Predictions of a model fitted to DFT (not first-principles results).

Task: estimate the ML-r²SCAN result for U3Al3V16ZnW9 in P4mm.
Answer: plasma frequency 2.54 eV

Task: estimate the ML-r²SCAN result for CaLaAuSi3 in Fmmm.
Answer: plasma frequency 3.01 eV

Task: estimate the ML-r²SCAN result for Sb3BHf in P21/m.
Answer: plasma frequency 2.92 eV

Q: What does ML-r²SCAN give for Cu2Au3In in Cmmm?
A: The plasma frequency is 7.98 eV.

Task: estimate the ML-r²SCAN result for Zr3Pd2CuAl3 in P-62m.
Answer: plasma frequency 2.82 eV

Q: What does ML-r²SCAN give for Ca2ZrRh4As3 in P-4m2?
A: The plasma frequency is 2.46 eV.

Task: estimate the ML-r²SCAN result for Na2LiMn3Te2Se4 in P4/nmm.
Answer: plasma frequency 2.64 eV

Q: What does ML-r²SCAN give for Sr2In6Ge3 in P-62m?
A: The plasma frequency is 3.24 eV.